Estimates from a network trained on simulations for possibly hypothetical materials:

crystal & symmetry & functional & result \\
\hline
InScNa$_{2}$O$_{4}$ & P2/m & ML-r2SCAN and HSE06 & high-frequency relative permittivity 3.39 \\
PtSn$_{9}$ZnSr$_{7}$O$_{28}$ & P-1 & ML-r2SCAN meta-GGA & high-frequency relative permittivity 3.74 \\
InHgAgTe$_{3}$ & Cm & ML-r2SCAN meta-GGA & optical dielectric constant calculated with r2SCAN 11.8 \\
RuMnBaO$_{6}$ & P312 & ML-r2SCAN+U and HSE06 & high-frequency relative permittivity 5.84 \\
TaCoCa$_{2}$O$_{6}$ & Fm-3m & ML-r2SCAN+U & high-frequency relative permittivity 5.19 \\
NiWO$_{4}$ (nickel(II) tungstate) & P-1 & ML-PBEsol+U & high-frequency relative permittivity 5.33 \\
Al$_{2}$Si$_{4}$O$_{11}$ & R3 & ML-r2SCAN meta-GGA & optical dielectric constant calculated with r2SCAN 2.26 \\
CaSrMgO(PO4)2 & Pnma & ML-r2SCAN+U and HSE06 & high-frequency relative permittivity 2.52 \\
Na10Sr2SnSb6 & C2/c & ML-r2SCAN and r2SCAN+rVV10 & high-frequency relative permittivity 8.7 \\
Ru$_{2}$Ag$_{3}$NaO$_{6}$ & C2/m & ML-PBEsol+U & high-frequency relative permittivity 10.5 \\
K$_{2}$S$_{3}$ (potassium trisulfide) & Aea2 & ML-r2SCAN meta-GGA & optical dielectric constant calculated with r2SCAN 3.52 \\
FrBe2(BO3)F2 & C2 & ML-HSE06 hybrid DFT & high-frequency relative permittivity 2.29 \\
CdCs$_{2}$Te$_{2}$ & Ibam & ML-r2SCAN meta-GGA & optical dielectric constant calculated with r2SCAN 4.42 \\
FePaO4 & C2/m & ML-r2SCAN+U and HSE06 & high-frequency relative permittivity 5.12 \\
BaLiBO$_{3}$ & P2$_{1}$3 & ML-r2SCAN meta-GGA & optical dielectric constant calculated with r2SCAN 2.96 \\
B$_{2}$Se$_{3}$ (boron selenide) & Cc & ML-r2SCAN and r2SCAN+rVV10 & high-frequency relative permittivity 7.53 \\
Ti$_{4}$La$_{4}$CaO$_{15}$ & P-3c1 & ML-DFT (PBEsol) & high-frequency relative permittivity 6.21 \\
Ca2NiMoO6 & R3 & ML-r2SCAN+U and HSE06 & high-frequency relative permittivity 4.67 \\
SrLa$_{2}$O$_{4}$ & P2$_{1}$/m & ML-HSE06 hybrid DFT & high-frequency relative permittivity 3.64 \\
Bi$_{4}$Ag$_{3}$Y$_{3}$ & I-43d & ML-r2SCAN meta-GGA & optical dielectric constant calculated with r2SCAN 27.0 \\
VLa$_{2}$O$_{4}$ & P2$_{1}$/c & ML-HSE06 hybrid DFT & high-frequency relative permittivity 4.90 \\
C12H8N2O5 & C2/c & ML-r2SCAN and r2SCAN+rVV10 & high-frequency relative permittivity 3.20 \\
Cs$_{4}$TiInAs$_{4}$Pt$_{3}$ & P-1 & ML-r2SCAN meta-GGA & optical dielectric constant calculated with r2SCAN 9.0 \\
AlZnNd$_{3}$O$_{7}$ & P6$_{3}$ & ML-HSE06 hybrid DFT & high-frequency relative permittivity 3.77 \\